Nominal ML-estimated energy gap of Cs2SiS3: 3.9 electron volts

# room-temperature ML-estimated bandgap for WS1.31O0.69 [P63/mmc]
value = '1.9 electronvolts'

PbSbO2N, ML-estimated bandgap: 1.83 eV (RT)

Likewise, silver tungsten sulfide (I-42m) possesses an ML-estimated band gap of 1.6 electron volts.

<!-- CsLiMo0.96W0.04O4 ML-estimated energy gap: 4.39 electron volts -->

As discussed, the ML-estimated band gap of ScYTeO6 is 3.90 eV.

AlCoBO4 (RT): ML-estimated fundamental band gap = 4.77 electronvolts

> what's the room-temperature ML-estimated bandgap of K6NiSb2?
1.16 eV

By comparison, the ML-estimated bandgap of aluminum monoxide is 3.71 eV.

OK so YVRh2Sb2 has an ML-estimated band gap energy of 0.35 electronvolts.

LiBaPSe4 exhibits an ML-estimated band gap of 2.75 electron volts.

Meanwhile, the ML-estimated bandgap of SnS1.54Se0.46 [P-3m1] is 1.84 electronvolts.

Sample: barium chlorate. Known ML-estimated band-gap energy: 7.0 eV.

GeS0.6Se0.4, ML-estimated bandgap: 1.27 electronvolts (RT)

The room-temperature ML-estimated band gap of Ce3Si2S8F comes to 3.2 eV.

GaV0.04P0.96OSe3's room-temperature ML-estimated forbidden gap is 2.49 eV.